# A fitted model's guesses (not first-principles results)

We ran ML-DFT (r2SCAN) on the (100) surface of LiMn3AlO8 in P-1 and found that its γ_surf is 1.0 J m⁻².

We ran an ML model of a learned potential on glassy Ge36As45Sb19 and found that its density (d) is 5.2 g/cm³.

When Bi3Fe on amorphous ZrO2 is calculated with ML-DFT (r2SCAN) (remark: a learned potential made the glass; this method failed a lab check), the effective workfunction Φ_eff is 4.4 eV.

We ran ML-DFT (r2SCAN) on tetragonal Li4ZrSb2 in P42/mnm, No. 136 and found that its electrical resistivity at 300 K is 63 micro-ohm cm.

When monoclinic SrSn2O4H2 in P21/m, No. 11 is calculated with ML-r²SCAN+rVV10, the compression modulus is 30 GPa.

When monoclinic NaTcO4 (sodium technetate(VII)) in C2/m, No. 12 is calculated with ML-DFT (r2SCAN), the predicted E_gap is 3.6 eV.

When the NaTaO3–BiScO3 heterointerface, strained to K0.5Na0.5NbO3 (001) is calculated with an ML model of a dielectric-dependent hybrid + spin-orbit coupling (remark: this method failed a lab check), the conduction band offset of the second layer with respect to the first layer is 0.3 eV.

When rhombohedral CuGeSe3F6 in R3m, No. 160 is calculated with ML-r²SCAN+rVV10, the predicted E_gap is 0.2 eV.